Properties predicted by machine learning for possibly hypothetical materials (not calculations)

Zr3In on a SiGe (110) substrate was studied in ML-r2SCAN with HSE06 band edges (remark: this method failed a lab check), where its Schottky barrier height for electrons equals 0.52 eV.
Within ML-r2SCAN with HSE06 band edges, LaPd5 on a ZnO (000-1) substrate (remark: this method failed a lab check) is found to have a Schottky barrier height for electrons of 0.20 eV.